Estimated by a model fitted to DFT

ML-HSE06 run on α-Al2O3, interstitial Cu as a nearest neighbour of an extra F atom between lattice sites (remark: shallow levels aren't counted) finished: 0/-2 ionization level above the VBM = 7.54 eV
ML-HSE06 run on monoclinic HfO2, Mn substituting for Hf and an interstitial F atom side by side (remark: shallow levels aren't counted) finished: 0/-1 thermodynamic level (from VBM) = 1.6 eV
estimated HSE06 run on wurtzite AlN (P63mc), C_i-O_i complex finished: energy lowering upon pairing, C_i(-2) + O_i(-2) → C_i–O_i(-4) = -0.54 eV
surrogate HSE06 run on wurtzite GaN (P63mc), nearest-neighbour configuration of H at an interstitial site and Si on the N sublattice finished: Fermi-level-dependent binding energy at the valence band's top = -0.15 eV
ML-estimated HSE06 run on monoclinic Ga2O3, Zn occupying one Ga site paired with interstitial Cr at nearest-neighbour distance (remark: shallow levels aren't counted) finished: thermodynamic +1/0 level above the valence band = 3.33 eV
ML-HSE06 run on InGaZnO4 (P2/m), Zn-on-Ga substitution paired with Be on the In sublattice at nearest-neighbour distance, an ordered alloy finished: binding energy of the pair in charge state 0 = 0.49 eV
ML-hybrid DFT (HSE06) run on bixbyite yttrium(III) oxide, vanadium interstitial neighboring Y-site Zn (remark: shallow levels aren't counted) finished: E(-/2-) - E_VBM = 5.09 eV
ML-estimated HSE06 run on zinc-blende InP, C_i-H_i pair finished: binding energy in the neutral charge state = 1.91 eV
ML-predicted HSE06 run on A-type La2O3, nearest-neighbour pair of a vacant La site and Li on the La sublattice (remark: shallow levels aren't counted) finished: distance of the -3/-5 level below the conduction band = 3.29 eV
estimated HSE06 run on diamond, Mg_C-Ti_C pair (remark: shallow levels aren't counted) finished: 0/-1 level relative to the VBM = 3.8 eV
estimated HSE06 run on silicon, Pd substituting for Si paired with a Pd_Si substitution finished: binding energy in the neutral charge state = 1.27 eV
ML-estimated HSE06 run on low quartz (SiO2), nitrogen atom at an interstitial site beside tin on the silicon site finished: association energy for Sn_Si(0) + N_i(+1) → Sn_Si–N_i(+1) = 0.34 eV
ML-predicted HSE06 run on zinc-blende CdTe, substitutional Na on the Cd site with one Hf atom in place of a host Cd atom as its nearest neighbour finished: binding energy (attraction positive) for Hf_Cd(+2) + Na_Cd(-1) → Hf_Cd–Na_Cd(+1) = 0.59 eV
estimated HSE06 run on zinc-blende ZnTe, B_Zn-Si_Zn complex finished: defect-pair binding energy for B_Zn(+1) + Si_Zn(0) → B_Zn–Si_Zn(+1) = 0.46 eV
ML-HSE06 run on zinc-blende GaSb, Zn_Ga-Na_i complex finished: binding energy (positive if they attract) (Fermi level at the valence band's top) = 0.32 eV
ML-HSE06 run on AlAs (F-43m), Ar migration by the interstitial mechanism, zinc-blende, charge 0 finished: long-range migration barrier = 1.15 eV
ML-predicted HSE06 run on SiGe, ordered as zinc blende (the real alloy is random), interstitial K and B at a site normally held by Si on neighbouring sites finished: pair binding energy for a Fermi level at the valence band's top = 0.36 eV
surrogate HSE06 run on monoclinic ZrO2, Ba-on-Zr substitution immediately neighbouring La substituting for Zr finished: pair binding energy at total charge 0 = 0.63 eV
surrogate HSE06 run on SnO, Mg on interstitial sites in charge state +2, tetragonal finished: rate-limiting migration barrier = 0.65 eV
ML-r2SCAN run on SiC (F-43m), vacancy-mediated Cl diffusion, 3C, on C's site, paired with a vacancy of C, charge +1 finished: migration energy = 4.4 eV
surrogate HSE06 run on fluorite CaF2, complex of Al on the Ca site and Se substituting for F (remark: shallow levels aren't counted) finished: transition level above valence band (0/-2) = 9.09 eV
ML-HSE06 run on wurtzite ZnO (P63mc), silver at a zinc site paired with a Sr_Zn substitution finished: binding energy (positive if they attract) (Ag_Zn(+1) + Sr_Zn(0) → Ag_Zn–Sr_Zn(+1)) = 0.09 eV
estimated HSE06 run on h-BN (P63/mmc), interstitial Cr and O at an interstitial site on neighbouring sites finished: energy gain upon Cr_i(+2) + O_i(0) → Cr_i–O_i(+2) = 1.25 eV
ML-predicted HSE06 run on zinc-blende GaAs, single C atom replacing As in the first coordination shell of the Cl-on-As substitution finished: binding energy (positive if they attract) (C_As(-1) + Cl_As(+2) → C_As–Cl_As(+1)) = 0.6 eV